Neural-network predictions for materials that may not exist.

We ran ML-DFT-r2SCAN on a neutral scandium vacancy defect (v_Sc) in Ca2 K3 Mg4 Sc6 (P3m1) (Sc-rich limit) and found that its defect formation energy is 0.97 eV.
We ran ML-r2SCAN+U on F4 Mn1 Ni1 (P21/c) (calculated at 300 K) and found that its lattice thermal conductivity without isotope scattering is 6.8 W m-1 K-1.
When Ca1 Ga3 O7 Sm1 (Cmm2) is calculated with ML-r2SCAN, quasi-harmonic to first order, the average linear CTE at 300 K (r2SCAN) is 8.0 10⁻⁶/K.
We ran ML-r2SCAN+rVV10 with HSE06 band edges on a film of cubic Sc2O3(100) on tetragonal BaHfN2(001) and found that its valence band discontinuity ΔEv (positive if higher in Sc2O3) is -2.92 eV.
We ran ML-DFT-r2SCAN on Zr3Al4Ni2 (P-6m2) and found that its bulk resistivity at room temperature is 59 μΩ-cm.
When amorphous Zn51In27Sc22 oxide is calculated with ML-r2SCAN+rVV10 (remark: a learned potential made the glass), the formation energy per atom is -2.14 eV/atom.
We ran an ML model of a dielectric-dependent hybrid + SOC on La0.5Bi0.5Al0.25Sc0.75O3/KTaO3 on LaScO3(001) (remark: this method failed a lab check) and found that its valence band discontinuity ΔEv (positive if higher in La0.5Bi0.5Al0.25Sc0.75O3) is 0.73 eV.
We ran an ML model of a dielectric-dependent hybrid + SOC on β-Al0.75Ga1.25O3/β-Al1.5Ga0.5O3, pseudomorphic on β-Al1.25Ga0.75O3(001) (remark: this method failed a lab check) and found that its conduction band discontinuity ΔEc (positive if higher in β-Al1.5Ga0.5O3) is 0.71 eV.
We ran ML-r2SCAN on a learned potential's paths on potassium vacancy diffusion in K2 Np1 O6 Pt1 (I4/mmm) (path: the easiest) and found that its migration energy is 1.53 eV.
When a substitutional silicon impurity at the aluminum site (Si_Al) in Al7 N8 Y1 (Cm) is calculated with an ML model of the study of a defect (r2SCAN, against HSE06's band edges) (remark: further charges may be stable), the formation energy of the defect with the Fermi level at mid-gap, under growth conditions that favour it is -0.47 eV.
We ran ML-DFT-r2SCAN on the (Ta_Sb + Sb_Ta) defect complex in Al1 Sb1 Ta6 (Pm-3) (charge: 0) and found that its ΔE for site exchange of a nearby atom pair is 0.22 eV.
When In0.875Ga0.125As0.4375P0.5625/In0.125Ga0.875As0.75Sb0.25, pseudomorphic on InP(001) is calculated with ML-HSE06 + SOC (remark: this method failed a lab check), the valence band discontinuity ΔEv (positive if higher in In0.875Ga0.125As0.4375P0.5625) is -0.47 eV.
When ZnAlMoO4 (Cmcm) is calculated with ML-r2SCAN+U, the effective mass of electrons is 0.40 m₀.
We ran ML-r2SCAN with HSE06 band edges on an oxygen vacancy defect (v_O) in Hf2 O6 Zr1 (P2221) (remark: further charges may be stable) and found that its charge-state transition level (0/-1) referenced to the VBM is 5.19 eV.
We ran ML-DFT-r2SCAN on Li5InS4 (P21/m) (at 300 K) and found that its lattice thermal conductivity without isotope scattering is 1.37 W m-1 K-1.
When Li2 O5 Ti2 (Pbcn) is calculated with ML-DFT-r2SCAN (remark: without LO-TO splitting), the highest-frequency Γ mode without LO–TO splitting is 848 cm⁻¹.